Machine-learning estimates, not calculations

We ran ML-r2SCAN+rVV10 on lithium(110) (Im3̄m) with an iron(110) (Im3̄m) overlayer and found that its work of separation is 2.14 J/m2.

When holmium monosulfide (100) (Fm3̄m) with a NbPd₃(001) (I4/mmm) overlayer is calculated with ML-r2SCAN+rVV10, the work of separation is 2.86 J/m2.

When NbGa₃(101) (I4/mmm) with a zirconium monosulfide (001) (P4/nmm) overlayer is calculated with ML-r2SCAN+rVV10, the work of separation is 1.11 J/m2.

We ran ML-r2SCAN+rVV10 on P4/nmm Ta2Se(001) on P63mc PbI2(0001) [4H polytype] (remark: this method failed a lab check: work of separation) and found that its work of separation is 0.26 J/m2.

We ran ML-r2SCAN+rVV10 on P4/mmm CoPt(001) on I4/mmm Ba4As2O(101) (remark: this method failed a lab check: work of separation) and found that its work of separation is 1.75 J/m2.

We ran ML-r2SCAN+rVV10 on P63/mmc Tb(0001) on F-43m BeSe(111)A (remark: this method failed a lab check: work of separation) and found that its work of separation is 2.06 J/m2.

We ran ML-r2SCAN+rVV10 on tin dioxide (100) (P4₂/mnm) with a zirconium diselenide (0001) (P3̄m1) overlayer and found that its work of separation is 0.3 J/m2.

We ran ML-r2SCAN+rVV10 on molybdenum disulfide (0001) (P6₃/mmc) with a scandium monoselenide (100) (Fm3̄m) overlayer (remark: this method failed a lab check: work of separation) and found that its work of separation is 0.63 J/m2.

We ran ML-r2SCAN+rVV10 on ditungsten carbide (010) (Pbcn) with a zinc(0001) (P6₃/mmc) overlayer and found that its work of separation is 3.2 J/m2.

When Cu3Au(111) on La2O3(0001) (A-type sesquioxide structure) is calculated with ML-r2SCAN+rVV10 (remark: this method failed a lab check: a work of adhesion's change between two substrates), the work of separation is 0.89 J/m2.

When zirconium ditelluride (0001) (P3̄m1) with a tantalum nitride (101̄0) (P6̄m2) overlayer is calculated with ML-r2SCAN+rVV10, the work of separation is 0.38 J/m2.

We ran ML-r2SCAN+rVV10 on tantalum pentoxide (110) (C2/c) with a ditungsten carbide (010) (Pbcn) overlayer (remark: this method failed a lab check: work of separation) and found that its work of separation is 2.27 J/m2.

We ran ML-r2SCAN+rVV10 on P-3m1 ZrTe2(0001) on Fd-3m LuIr2(111) and found that its work of separation is 1.54 J/m2.

We ran ML-r2SCAN+rVV10 on terbium(0001) (P6₃/mmc) with a Pd₃B(001) (Pnma) overlayer and found that its work of separation is 3.72 J/m2.

We ran ML-r2SCAN+rVV10 on palladium(100) (Fm3̄m) with a diplatinum silicide (112) (I4/mmm) overlayer and found that its work of separation is 3.66 J/m2.

We ran ML-r2SCAN+rVV10 on thorium mononitride (100) (Fm3̄m) with a cesium(110) (Im3̄m) overlayer and found that its work of separation is 0.33 J/m2.

We ran ML-r2SCAN+rVV10 on magnesium bismuthate (110) (P4₂/mnm) with a gallium fluoride (101̄4) (R3̄c) overlayer and found that its work of separation is 1.53 J/m2.

When Fm-3m CdF2(111) on Pa-3 MgSe2(100) is calculated with ML-r2SCAN+rVV10, the work of separation is 0.76 J/m2.

We ran ML-r2SCAN+rVV10 on BaSiN₂(010) (Cmce) with a molybdenum(110) (Im3̄m) overlayer (remark: this method failed a lab check: work of separation) and found that its work of separation is 0.67 J/m2.

When AlGaN₂(010) (Pmc2₁) [wurtzite (10-10)] with a boron subarsenide (011̄2) (R3̄m) overlayer is calculated with ML-r2SCAN+rVV10, the work of separation is 2.99 J/m2.

We ran ML-r2SCAN+rVV10 on strontium fluoride (111) (Fm3̄m) with a titanium disulfide (0001) (P3̄m1) overlayer and found that its work of separation is 0.28 J/m2.

We ran ML-r2SCAN+rVV10 on iron(100) (Im3̄m) with a gold(100) (Fm3̄m) overlayer and found that its work of separation is 4 J/m2.

We ran ML-r2SCAN+rVV10 on the interface between cerium(001) and iridium monosilicide (011) (remark: this method has passed no lab check, and failed one on pairs that react) and found that its work of separation is 3.73 J/m2.

When cadmium selenide (110) (F4̄3m) with a lanthanum yttrium oxide (100) (Pnma) overlayer is calculated with ML-r2SCAN+rVV10, the work of separation is 1.1 J/m2.